Estimated by a model fitted to DFT

compound & functional & remark & ideal work of separation [J/m^2] \\
\hline
rock salt-structured ZrN(001)–La(111) interface & ML-predicted r2SCAN+rVV10 & this method has passed no lab check, and failed one on pairs that react & 2.1 \\
Pnnm Pd2B(101) on Pnma K2SO4(100) & ML-predicted r2SCAN+rVV10 & this method failed a lab check: work of separation & 0.4 \\
SiO$_{2}$(001) (I$\bar{4}$2d) with a Tl(0001) (P6$_{3}$/mmc) overlayer & ML-predicted r2SCAN+rVV10 & this method failed a lab check: work of separation & 0.7 \\
MgB$_{2}$(10$\bar{1}$1) (P6/mmm) with a TiGe$_{2}$(001) (Fddd) overlayer & ML-predicted r2SCAN+rVV10 & - & 2.4 \\
Cd(0001) (P6$_{3}$/mmc) with a Cu$_{3}$Au(100) (Pm$\bar{3}$m) overlayer & ML-predicted r2SCAN+rVV10 & - & 2.3 \\
SnO$_{2}$(110) (P4$_{2}$/mnm) with a V$_{3}$Sn(110) (Pm$\bar{3}$n) overlayer & ML-predicted r2SCAN+rVV10 & this method failed a lab check: work of separation & 3.8 \\
W(100) (Pm$\bar{3}$n) with a Ta$_{2}$Si(101) (I4/mcm) overlayer & ML-predicted r2SCAN+rVV10 & - & 5.9 \\
WS$_{2}$(0001) (P6$_{3}$/mmc) with a LaGaO$_{3}$(100) (Pnma) overlayer & ML-predicted r2SCAN+rVV10 & - & 0.4 \\
TiTe$_{2}$(0001) (P$\bar{3}$m1) with a ScPt(110) (Pm$\bar{3}$m) overlayer & ML-predicted r2SCAN+rVV10 & - & 1.4 \\
F-43m ScNiSb(100) on I-42d AgAlSe2(101) & ML-predicted r2SCAN+rVV10 & - & 1.2 \\
P63/mmc Ru(10-10) on I-42m Cu2ZnGeSe4(101) & ML-predicted r2SCAN+rVV10 & this method failed a lab check: work of separation & 3 \\
ScSb(100) (Fm$\bar{3}$m) with an AuZn(100) (Pm$\bar{3}$m) overlayer & ML-predicted r2SCAN+rVV10 & - & 1.5 \\
Na$_{2}$O(110) (Fm$\bar{3}$m) with a CuAlS$_{2}$(101) (I$\bar{4}$2d) overlayer & ML-predicted r2SCAN+rVV10 & - & 1.2 \\
W-ended CuAl2-structured W$_{2}$B(001)–Ag(111) interface & ML-predicted r2SCAN+rVV10 & this method has passed no lab check, and failed one on pairs that react & 3.3 \\
NaBr(110) (Fm$\bar{3}$m) with a Ti$_{2}$N(111) (P4$_{2}$/mnm) overlayer & ML-predicted r2SCAN+rVV10 & this method failed a lab check: work of separation & 0.7 \\
C2/c LiTa3O8(110) on P4/nmm SnO(001) & ML-predicted r2SCAN+rVV10 & - & 0.3 \\
P63/mmc Co(10-11) on Pm-3m SmRh(111) & ML-predicted r2SCAN+rVV10 & - & 3.3 \\
ZrW$_{2}$(100) (Fd$\bar{3}$m) with a SrRuO$_{3}$(010) (Pnma) overlayer & ML-predicted r2SCAN+rVV10 & - & 5.6 \\
AuSn(10$\bar{1}$1) (P6$_{3}$/mmc) with a PtIn$_{2}$(111) (Fm$\bar{3}$m) overlayer & ML-predicted r2SCAN+rVV10 & - & 1.5 \\
Ti$_{3}$Se$_{4}$(10$\bar{1}$0) (P6$_{3}$/m) with a NdPt$_{2}$(111) (Fd$\bar{3}$m) overlayer & ML-predicted r2SCAN+rVV10 & - & 2.1 \\
Pm-3m Pd3Sn(100) on Fd-3m HfW2(100) & ML-predicted r2SCAN+rVV10 & - & 5 \\
SrAg$_{5}$(11$\bar{2}$1) (P6/mmm) with a Ho(0001) (P6$_{3}$/mmc) overlayer & ML-predicted r2SCAN+rVV10 & - & 2.4 \\
BaMg$_{2}$Bi$_{2}$(10$\bar{1}$1) (P$\bar{3}$m1) with an Y$_{2}$BiO$_{2}$(101) (I4/mmm) overlayer & ML-predicted r2SCAN+rVV10 & this method failed a lab check: work of separation & 0.8 \\
In$_{2}$O$_{3}$(01$\bar{1}$2) (corundum type)–Os(0001) interface & ML-predicted r2SCAN+rVV10 & this method failed a lab check: a work of adhesion's change between two substrates & 2 \\